Estimates from a network trained on simulations.

Within ML-DFT (r2SCAN), Mn3Nb4Cu3N12 (P4) is found to have a shear modulus of elasticity of 93 GPa.

Li₂CdIn₄P₄O₂ (No. 4) was studied in ML-r2SCAN+rVV10, where its shear modulus of elasticity equals 28.4 GPa.

Within ML-DFT (r2SCAN), SrTiSi2O7 (P21/c) is found to have a shear modulus of elasticity of 64 GPa.

Fr₃KCd₂F₉ (No. 164) was studied in ML-DFT (r2SCAN), where its shear modulus of elasticity equals 20.9 GPa.

LiSrH₃ (No. 194) was studied in ML-r2SCAN+rVV10, where its shear modulus of elasticity equals 29.7 GPa.

AuAlSe₂ (No. 11) was studied in ML-r2SCAN+rVV10, where its shear modulus of elasticity equals 15.8 GPa.

Within ML-r2SCAN+rVV10, Cs₂Al₂PtTe₄ (No. 132) is found to have a shear modulus of elasticity of 13.0 GPa.

Within ML-r2SCAN+rVV10, AgSc₂InS₄ (No. 10) is found to have a shear modulus of elasticity of 29.3 GPa.